{"formula": "SrPoO3", "sg": "Pnma", "xc": "ML-r2SCAN", "electron effective mass m* [m₀]": 0.82}